Estimates, from a fitted model

For each compound: ML-estimated low-frequency dielectric constant; ML-estimated band gap [eV]; ML-estimated bulk modulus [GPa]; ML-estimated formation enthalpy [eV/atom]
NdPbNbO6 [Pnma] 26, 2.86, 135, -2.57
ZrCdO3 [R-3] 17, 4.58, 153, -2.80
CaEuW2O6 22, 0.61, 180, -2.66
Y2CaSnO6 15, 4.80, 149, -3.27
Li2CdI4 [Pnma] 7.3, 3.83, 15.2, -1.13
ErF5C4SN2O7 4.3, 5.14, 15.8, -1.52
Al0.07Ga1.93O3 [C2/m] 11, 4.94, 185, -2.30
BaCuAs2O7 9, 2.93, 54, -1.82
Y6Mo10S39 11, 1.74, 27.2, -0.96
K2CaV4O12 9, 2.87, 41.3, -2.55
AgIF 9, 1.84, 31.6, -0.83
Sr5Ta2.23Nb1.77O15 35, 4.08, 126, -3.28
CsNdTa2O7 46, 3.86, 91, -3.18
NdZnO3 24, 3.81, 155, -2.75
EuTaTiHgO7 41, 2.93, 146, -2.83
Lu6CoO10 15, 3.55, 166, -3.53
SiV4S8 13, 0.47, 85, -1.07
NdIO 12, 4.45, 39.0, -2.98
Ba2CdGe2S7 9, 3.13, 38.8, -1.27
Ca3AlHgIrO7 13, 2.29, 135, -2.43
Co2TeO6 [P42/mnm] 12, 1.69, 204, -1.24
InYbO3 14, 3.62, 172, -2.86
Ba2Sr3Nb4O15 56, 3.81, 113, -3.21
Pb0.75Sr0.25GeTeO6 20, 3.61, 105, -1.60
Li2MnTiO4 19, 2.26, 127, -2.68
BeGaSiHO5 7.0, 6.77, 131, -2.56
Mg0.98Fe0.02O 10, 5.48, 166, -3.08
Al0.7Bi0.3PdSbO6 15, 2.00, 190, -1.55
MnI 9, 3.10, 21.9, -0.51
La2MnCaO6 22, 2.10, 139, -3.22
Sr4As2PdO3 15, 0.91, 67, -2.14
CuTi2H2O6 15, 2.74, 88, -2.23